Machine-learning estimates for real and hypothetical materials:

crystal	theory	remark	n-type Schottky barrier height [eV]
ErAu2/Si(111)	ML-r²SCAN with HSE06 band edges	this method failed a lab check; 4f levels left out	0.40
HfGa2/InAlP2(110)	ML-r²SCAN with HSE06 band edges	this method failed a lab check	0.96
CaSn3 on CdS(10-10)	ML-r²SCAN with HSE06 band edges	this method failed a lab check	-0.13
Hf2Ni/InAs(001)	ML-r²SCAN with HSE06 band edges	this method failed a lab check	-0.42
BePd/H-terminated diamond(110)	ML-r²SCAN with HSE06 band edges	this method failed a lab check	4.91
YZn on InAlAs2(001)	ML-r²SCAN with HSE06 band edges	this method failed a lab check	0.20
MoB on ZnO(10-10)	ML-r²SCAN with HSE06 band edges	this method failed a lab check	-0.02
Pt2Ga3/Si(111), with segregated Sn	ML-r²SCAN with HSE06 band edges	this method failed a lab check	0.65
Er5Si3/Si(111)	ML-r²SCAN with HSE06 band edges	this method failed a lab check; 4f levels left out	0.28
Zr5Pb3 on Si(111)	ML-r²SCAN with HSE06 band edges	this method failed a lab check	0.33
TiGe2/Ga2AsP(110)	ML-r²SCAN with HSE06 band edges	this method failed a lab check	0.98
Nb2AlC/InGaP2(001)	ML-r²SCAN with HSE06 band edges	this method failed a lab check	0.62